Estimated by a model fitted to DFT

At the ML-r2SCAN+rVV10 level, Pm-3m BaMoO3(100) on I-4 ZnGa2Te4(001) (remark: this method failed a lab check: work of separation) shows a work of interfacial separation of 1.3 J/m².
According to ML-r2SCAN+rVV10, a cubic Pd(100)/trigonal Sm2O2S(0001) junction (remark: this method failed a lab check: work of separation) has a work of interfacial separation of 1.6 J/m².
According to ML-r2SCAN+rVV10, a hexagonal V2GaC(0001)/monoclinic ZrS3(001) junction (remark: this method failed a lab check: work of separation) has a work of interfacial separation of 3.5 J/m².
According to ML-r2SCAN+rVV10, an orthorhombic KO(111)/rhombohedral CaMgC2O6(10-14) junction has a work of interfacial separation of 0.4 J/m².
At the ML-r2SCAN+rVV10 level, P63/mmc Ru(10-11) on Fm-3m Th(110) shows a work of interfacial separation of 4 J/m².
According to ML-r2SCAN+rVV10, a hexagonal PtSn(10-11)/cubic Ti2C(100) junction has a work of interfacial separation of 3.2 J/m².
At the ML-r2SCAN+rVV10 level, Pbam Ru5Si3(110) on P-3m1 BaMg2As2(0001) (remark: this method failed a lab check: work of separation) shows a work of interfacial separation of 2.3 J/m².
According to ML-r2SCAN+rVV10, a rhombohedral RbLaSe2(10-14)/trigonal AlPO4(0001) junction has a work of interfacial separation of 1.2 J/m².
At the ML-r2SCAN+rVV10 level, a rhombohedral Y2C(0001)/hexagonal Sm(0001) junction shows a work of interfacial separation of 2 J/m².
At the ML-r2SCAN+rVV10 level, the interface between Sc(0001) and TiO2(001) (brookite structure) (remark: this method failed a lab check: a work of adhesion's change between two substrates) shows a work of separation (WoS) of 2.9 J/m².
According to ML-r2SCAN+rVV10, I4/mmm In(110) on Ibam V6Si5(010) has a work of interfacial separation of 2.2 J/m².
At the ML-r2SCAN+rVV10 level, a cubic TiRu(110)/tetragonal CuInTe2(110) junction (remark: this method failed a lab check: work of separation) shows a work of interfacial separation of 2.2 J/m².
According to ML-r2SCAN+rVV10, Pm-3n Nb3Sn(100) on Pm-3m SrTiO3(100) (remark: this method failed a lab check: work of separation) has a work of interfacial separation of 2.7 J/m².
At the ML-r2SCAN+rVV10 level, the interface between Pt3Sn(111) and GaN(10−10) (wurtzite structure) (remark: this method failed its lab check) shows a work of separation (WoS) of 2 J/m².
According to ML-r2SCAN+rVV10, a cubic Ni3Ge(111)/cubic HoRh(111) junction has a work of interfacial separation of 3.5 J/m².
According to ML-r2SCAN+rVV10, a TaN(10-10) (P-6m2)/cubic YNi2(111) junction has a work of interfacial separation of 3 J/m².
At the ML-r2SCAN+rVV10 level, I23 Bi12GeO20(100) on I4/mmm Ca4Sb2O(001) shows a work of interfacial separation of 1.1 J/m².
At the ML-r2SCAN+rVV10 level, a tetragonal LaOF(001)/tetragonal Ba2ZnN2(001) junction shows a work of interfacial separation of 1 J/m².
According to ML-r2SCAN+rVV10, a cubic ScAl3(111)/cubic RuAl(111) junction has a work of interfacial separation of 4.6 J/m².
According to ML-r2SCAN+rVV10, Pm-3m TmTl(111) on Im-3m W(111) has a work of interfacial separation of 3.1 J/m².
According to ML-r2SCAN+rVV10, a hexagonal Nb2GaC(0001)/hexagonal ZrB2(10-11) junction has a work of interfacial separation of 4.4 J/m².
According to ML-r2SCAN+rVV10, a cubic FeSi(110)/tetragonal BiOI(001) junction has a work of interfacial separation of 0.3 J/m².
According to ML-r2SCAN+rVV10, an orthorhombic Ti3B4(001)/cubic FeCo(110) junction has a work of interfacial separation of 4.1 J/m².
According to ML-r2SCAN+rVV10, a tetragonal CuInS2(110)/orthorhombic InS(100) junction has a work of interfacial separation of 0.6 J/m².